Surrogate-model predictions for materials that may not exist

Formula	Symmetry	System	Method	Remark	Result
Cs2Sc3PaBi3Se12	C2	-	ML-r²SCAN	-	ε∞ 6.52
AlGa3Ag4Te16P8	P-1	at 300 K	ML-r2SCAN+rVV10	-	κL (isotopically pure) 0.64 W/(m·K)
film of BaHfN2 (001) on manganese titanate (01-12)	-	-	ML-r2SCAN+rVV10 with HSE06 band edges	-	band offset VBM(BaHfN2) − VBM(MnTiO3) 0.70 eV
Sr0.6Mg0.4O/gallium nitride gate stack	-	-	ML-r2SCAN with hybrid band edges	a learned potential made the glass; this method failed a lab check	conduction-edge offset (Sr0.6Mg0.4O1 relative to GaN) 1.19 eV
hafnium silicate–VNb3 interface	-	-	ML-r²SCAN	a learned potential made the glass	rigid work of separation 2.18 J/m2
In24PaMgS12	Amm2	-	ML-r²SCAN	-	plasma frequency 1.96 eV
(100) Hf3N2 surface	C2/m	-	ML-r²SCAN	-	specific surface energy 2.27 J/m2
CeZnPoBiPd	Cc	-	ML-HSE	-	estimated VBM–CBM gap 0.22 eV
CuPd (110)/rock salt-type hafnium carbide (110)	-	-	ML-r2SCAN+rVV10	this method failed a lab check	work of interfacial separation per unit area 4.01 J/m2
Ca4Ir3Ga	Pmm2	-	ML-r²SCAN	-	plasma frequency 2.82 eV
USi6SeS3	P4/nmm	-	ML-r²SCAN	-	estimated VBM–CBM gap 0.04 eV
Sn2CuLa6	P-62m	-	ML-r²SCAN	-	estimated VBM–CBM gap 0.00 eV
K2GeCl6O18	P2/c	at 300 K	ML-r²SCAN	-	κL (isotopically pure) 0.81 W/(m·K)
Na2Se	Fm-3m	As_Se, in the growth that favours it most	ML-r2SCAN+rVV10 with HSE06 band edges	further charges may be stable	midgap formation energy 0.85 eV
NaNbO3/La0.5Y0.5Al0.25Lu0.75O3 on GdScO3(001)	-	-	an ML model of a dielectric-dependent hybrid + SOC	this method failed a lab check	band offset CBM(La0.5Y0.5Al0.25Lu0.75O3) − CBM(NaNbO3) 3.66 eV
amorphous Se-As-Te-Sn (33 at.% As, 12 at.% Te and 6 at.% Sn, balance Se)	-	-	ML-r2SCAN+rVV10	a learned potential made the glass	Young's modulus 16.7 GPa